Task: estimate the ML-r2SCAN result for Ba4SiSn5Pt2Rh4 (Cm).
Answer: estimated E_gap with SO coupling 0.0 eV

Q: What does ML-HSE06 give for SrSm2Ga2O7 (I4/mmm) (remark: 4f levels left out)?
A: The estimated E_gap with SO coupling is 4.9 eV.

Q: What does ML-r2SCAN give for Pt12SnS3 (P-6m2)?
A: The estimated E_gap with SO coupling is 0.0 eV.

Q: What does ML-r2SCAN give for LaIrZn2 (Cmcm)?
A: The estimated E_gap with SO coupling is 0.0 eV.

Q: What does ML-r2SCANh give for ordered K0.8Na0.2NbO3 (Pm)?
A: The estimated E_gap with SO coupling is 3.0 eV.

Task: estimate the ML-r2SCAN result for Al6Ag4Au9Se2 (Pmn2_1).
Answer: estimated E_gap with SO coupling 0.0 eV

Task: estimate the ML-r2SCAN result for Hf4Ir3Ge (Pm).
Answer: estimated E_gap with SO coupling 0.0 eV

Task: estimate the ML-r2SCAN+rVV10 result for Ir4TaP4 (P4_2/nmc).
Answer: estimated E_gap with SO coupling 0.0 eV